# Surrogate-model predictions for real and hypothetical materials (not first-principles results)

Cr3Sr2O8 (P-1, No. 2), at 300 K | ML-r2SCAN+U | polycrystalline lattice thermal conductivity (100 nm grain size): 5 W m-1 K-1